crystal  space group  system  functional  remark  formation energy in the 0 charge state with the Fermi level at the valence band maximum [eV]
Li3AgO2  Ibam, orthorhombic  Ag-on-Li antisite defect (Ag(Li)), under the most favorable growth conditions for the defect  ML-r²SCAN with HSE06 band edges  further charges may be stable  0.9
GeIrSe  P2_1, monoclinic  Br on the Se site (Br(Se)), under the most favorable growth conditions for the defect  ML-r²SCAN with HSE06 band edges  further charges may be stable  1.6
MgHg2S3  Imm2, orthorhombic  H interstitial (H(i)), under the most favorable growth conditions for the defect  ML-r²SCAN+rVV10 with HSE06 band edges  further charges may be stable  1.5
LiCuCdSiSe4  I-4, tetragonal  Se vacancy (V(Se)), under the most favorable growth conditions for the defect  ML-r²SCAN with HSE06 band edges  further charges may be stable  1.9
ordered ZnSe0.75Te0.25  R3m, rhombohedral  Te self-interstitial (Te(i)), under the most favorable growth conditions for the defect  ML-r²SCAN with HSE06 band edges  further charges may be stable  2.7
Cd2ZnSe2S  Cmc2_1, orthorhombic  Cd-on-Zn antisite defect (Cd(Zn)), under the most favorable growth conditions for the defect  ML-r²SCAN+rVV10 with HSE06 band edges  further charges may be stable  0.0
BaYCuSe3  Cmcm, orthorhombic  Pm on the Y site (Pm(Y)), under the most favorable growth conditions for the defect  ML-r²SCAN+rVV10 with HSE06 band edges  further charges may be stable  0.0
Li6NCl3  Ibca, orthorhombic  Cl self-interstitial (Cl(i)), under the most favorable growth conditions for the defect  ML-r²SCAN with HSE06 band edges  further charges may be stable  2.9
YPO4  I4_1/amd, tetragonal  O self-interstitial (O(i)), under the most favorable growth conditions for the defect  ML-r²SCAN with HSE06 band edges  further charges may be stable  3.6
Zn2SnSiP4  I-4, tetragonal  Sn-on-Zn antisite defect (Sn(Zn)), under the most favorable growth conditions for the defect  ML-r²SCAN with HSE06 band edges  further charges may be stable  2.1
LuNbO4  P2/c, monoclinic  F on the O site (F(O)), under the most favorable growth conditions for the defect  ML-r²SCAN with HSE06 band edges  further charges may be stable  0.8
HgIn4As4Se  R3m, rhombohedral  La on the Hg site (La(Hg)), under the most favorable growth conditions for the defect  ML-r²SCAN+rVV10 with HSE06 band edges  further charges may be stable  1.4
Zn2Sn2As3P  C2, monoclinic  vanadium on the Zn site, under the most favorable growth conditions for the defect  ML-r²SCAN+rVV10 with HSE06 band edges  further charges may be stable  1.7
Cd4BeS5  I-4, tetragonal  Al on the Be site (Al(Be)), under the most favorable growth conditions for the defect  ML-r²SCAN with HSE06 band edges  further charges may be stable  0.4
NdCuS2  P2_1/c, monoclinic  Mg on the Cu site (Mg(Cu)), under the most favorable growth conditions for the defect  ML-r²SCAN with HSE06 band edges  further charges may be stable  2.1
AgSmSnS4  P2_12_12_1, orthorhombic  S vacancy (V(S)), under the most favorable growth conditions for the defect  ML-r²SCAN+rVV10 with HSE06 band edges  further charges may be stable  1.2
Cd2GeSiAs4  I-4, tetragonal  Li on the Cd site (Li(Cd)), under the most favorable growth conditions for the defect  ML-r²SCAN+rVV10 with HSE06 band edges  further charges may be stable  0.8
CuGa3As2Te2  P-4m2, tetragonal  N on the Te site (N(Te)), under the most favorable growth conditions for the defect  ML-r²SCAN+rVV10 with HSE06 band edges  further charges may be stable  2.5
BN  P63mc  Be on B's site, in the growth that favours it most  ML-r²SCAN with HSE06 band edges  further charges may be stable  2.3
SrZn2O3  Immm, orthorhombic  N on the O site (N(O)), under the most favorable growth conditions for the defect  ML-r²SCAN with HSE06 band edges  further charges may be stable  2.4
Zn2TeSe  Cm  interstitial H, in the growth that favours it most  ML-r²SCAN+rVV10 with HSE06 band edges  further charges may be stable  2.7
P2S3  P-1  P vacancy, in the growth that favours it most  ML-r²SCAN+rVV10 with HSE06 band edges  further charges may be stable  1.4
SrZnMnSe3  Cmcm, orthorhombic  Mn vacancy (V(Mn)), under the most favorable growth conditions for the defect  ML-r²SCAN+rVV10 with HSE06 band edges  further charges may be stable  1.3
PtS  P4_2/m, tetragonal  H interstitial (H(i)), under the most favorable growth conditions for the defect  ML-r²SCAN with HSE06 band edges  further charges may be stable  1.3
Ca5MgTe6  C2/m  Sb on Te's site, in the growth that favours it most  ML-r²SCAN+rVV10 with HSE06 band edges  further charges may be stable  1.2
MgAl2GeN4  I-42m, tetragonal  N vacancy (V(N)), under the most favorable growth conditions for the defect  ML-r²SCAN with HSE06 band edges  further charges may be stable  3.7
Sb2Se3  C2/m, monoclinic  Mg on the Sb site (Mg(Sb)), under the most favorable growth conditions for the defect  ML-r²SCAN+rVV10 with HSE06 band edges  further charges may be stable  0.5
Cd4Al6MoO16  I-43m, cubic  Al-on-Cd antisite defect (Al(Cd)), under the most favorable growth conditions for the defect  ML-r²SCAN with HSE06 band edges  further charges may be stable  2.3
BiSb3Te6  Cm, monoclinic  C on the Bi site (C(Bi)), under the most favorable growth conditions for the defect  ML-r²SCAN+rVV10 with HSE06 band edges  further charges may be stable  3.1
Sc6SeO12  R-3, rhombohedral  O self-interstitial (O(i)), under the most favorable growth conditions for the defect  ML-r²SCAN with HSE06 band edges  further charges may be stable  3.1
pyrochlore Sm2Zr2O7  -  Sm self-interstitial (Sm(i)), under the most favorable growth conditions for the defect  ML-r²SCAN+rVV10 with HSE06 band edges  further charges may be stable  5.1
Cu3Ga3Te4Se2  C2, monoclinic  N on the Te site (N(Te)), under the most favorable growth conditions for the defect  ML-r²SCAN+rVV10 with HSE06 band edges  further charges may be stable  2.5